Properties predicted by machine learning for real and hypothetical materials:

[ML-r2SCAN+rVV10] monoclinic CdGdKS3 (space group P21/c): electron density of states mass = 6.3 m_e
[ML-r2SCAN+rVV10 shifted to the HSE06 gap] triclinic Ti2HfRb6Te9 (space group P1): onset of direct absorption at 1 per μm = 1.93 eV
[ML-DFT (r2SCAN)] hexagonal In3CuCa3O2 (space group P-62m) (remark: probably metallic, and in good metals electrons carry most of the heat): minimum lattice thermal conductivity = 0.791 W/(m K)
[ML-DFT (r2SCAN)] triclinic ReC12As3Te12F32 (space group P1): largest atomic moment = 0.90 μB
[ML-DFT (r2SCAN)] monoclinic ZrMg2HfY2Gd2O12 (space group Cm): Debye temperature of the mean phonon frequency = 643 K
[ML-DFT (r2SCAN)] rhombohedral PtGe23N32 (20-25) surface (space group R-3m): filled surface states above valence top = 0.545 eV
[ML-r2SCAN+U] rhombohedral MnNa8O6 (space group R-3): distance to the next conduction band of its spin = 0.27 eV
[ML-r2SCAN+rVV10 and r2SCAN] rhombohedral In7Te10 (space group R32): largest longitudinal g = 27 mV m/N
[ML-DFT (r2SCAN)] Ca2CuZn (space group I4132): plasmonic quality −ε1/ε2 at 633 nm = 1.49
[ML-r2SCAN+rVV10] monoclinic MnGa2Sb12Ru (space group C2/m): largest spin moment within a sphere = 3.81 μB
[ML-r2SCAN shifted to the HSE06 gap] orthorhombic VNb2GaO8 (space group P21212): direct absorption at 589 nm = 0.0 per μm
[ML-DFT (r2SCAN)] YOF (space group R-3m), (01-12) surface: tensile surface stress averaged over directions = 1.96 N/m
[ML-DFT (r2SCAN)] monoclinic CH6N2OS (space group P21/c): distance to the next valence band = 0.002 eV
[an ML model of an independent-particle absorption spectrum (r2SCAN+rVV10, shifted to HSE06's gap)] Mn2Lu2O7 (space group Fd-3m): refractive index at 589 nm = 2.69
[ML-r2SCAN+rVV10] orthorhombic Al3La3Sr2Te8Se2 (space group Pnma): predicted least direct gap slope with log volume = 1.14 eV
[ML-HSE06 with spin–orbit coupling] junction between InxAl1−xSb (x = 0.125) and In0.8125Al0.1875As0.75P0.25, strained to InP (110): predicted first layer's gap = 0.74 eV